| Compound | Symmetry | Theory | Static dielectric constant |
|---|---|---|---|
| CaSiSeO6 | P312 | ML-r²SCAN | 9.2 |
| Y2NiTiO6 | P-1 | ML-r2SCAN+U and HSE06 | 21.0 |
| Li5NbO5 | Pmc21 | ML-r2SCANh | 11.0 |
| BaCeAs2 | R-3m | ML-r2SCAN+rVV10 and PBEsol+U | 31.6 |
| Na2TiO3 | C2/c | ML-HSE | 9.4 |
| Na4Zn3Se7S15O5 | Pbcn | ML-r²SCAN | 7.2 |
| Rb2SrPbBr6 | P21/c | ML-r2SCAN and r2SCAN+rVV10 | 8.1 |
| Ba2HfSiO6 | Fm-3m | ML-r²SCAN | 24.2 |
| BiNOF6 | R3 | ML-r2SCAN+rVV10 and HSE06 | 7.1 |
| Ga4B12H12IBr | P21 | ML-r²SCAN | 5.64 |
| Ca23InPaW7O48 | P1 | ML-r²SCAN | 19.5 |
| Li5NiO4 | Aea2 | ML-r2SCAN+U and HSE06 | 8.2 |
| NiGaCr4Se8 | F-43m | ML-r2SCAN and r2SCAN+rVV10 | 13.9 |
| Co3TeO6 | R3 | ML-r2SCAN+U and HSE06 | 11.0 |
| Mg2TiTlAgS2O12 | P-1 | ML-r2SCANh | 13.4 |
| Zn2Pd3Se6S2 | P312 | ML-r2SCANh | 16.2 |
| BaSF | C2/m | ML-r2SCAN and r2SCAN+rVV10 | 8.7 |
| GeSe | P21/m | ML-r2SCAN and r2SCAN+rVV10 | 32.7 |
| CuGa5Se4S4 | P31c | ML-r2SCAN and r2SCAN+rVV10 | 9.9 |
| SrIn2Te2Se2 | Cccm | ML-r2SCAN and r2SCAN+rVV10 | 12.4 |
| orthorhombic CaBi2Ta2O9 | - | ML-r2SCAN and r2SCAN+rVV10 | 56.0 |
| Gd2Hf2CuReO11 | P41212 | ML-r2SCAN and HSE06 | 25.1 |
| LaCuZnAs2 | P3m1 | ML-r²SCAN | 27.6 |
| AlH2P3O10 | P21 | ML-r2SCAN and HSE06 | 5.11 |
| SrAu2O4 | I41/a | ML-r²SCAN | 9.2 |
| Ca3Ga4O9 | P-1 | ML-r2SCAN0 | 9.0 |
| Fr8ThO6 | P63cm | ML-r²SCAN | 12.1 |
| Li2O | Fddd | ML-r²SCAN | 7.3 |
| TlZnPO4 | P21 | ML-r²SCAN | 12.6 |
| ZnSi2O5 | P6/mmm | ML-r2SCAN+U, with HSE06's ε∞ | 4.96 |
| Rb6HgO4 | C2 | ML-r2SCAN and r2SCAN+rVV10 | 8.7 |
| Sr3La2Ti9O24 | F-43m | ML-r²SCAN | 183 |